Compound  Symmetry  Theory  Remark  Predicted band gap Eg [eV]
Mg₃BeS₄  I-42m, #121  ML-r²SCAN  -  4.12
HfPr₁₂Sn₃  P4/mmm, #123  ML-r²SCAN  4f levels left out  0.00